Estimates, from a fitted model

For each compound: ML-estimated bandgap [eV]; ML-estimated isotropic shear modulus [GPa]; ML-estimated elastic modulus [GPa]; ML-estimated formation enthalpy [eV/at.]; ML-estimated Debye temperature [K]
CoBO3 = 2.34 123 312 -1.95 741
FeCuSiMo3O10 = 0.77 70 184 -2.04 515
AlOsS = 1.05 78 198 -0.63 351
Rh2Se3 = 0.53 56 141 -0.46 302
NaTbTe1.9Se0.1 (R-3m) = 2.00 19.4 47.4 -1.51 195
Na4.3K0.7SnSb3 = 0.73 10.6 26.1 -0.45 191
Y1.4La0.6S3 (Pnma) = 2.46 33.9 86 -2.40 311
ZnLaCuS3 (Pnma) = 2.19 33.9 86 -1.43 298